Calculated results with some random noise added

approximate HSE06 predicts that Ta on Hf's site next to interstitial H in HfO2 (space group Pca21) has an E<sub>CBM</sub> - E(−2/−3) of 0.63 eV.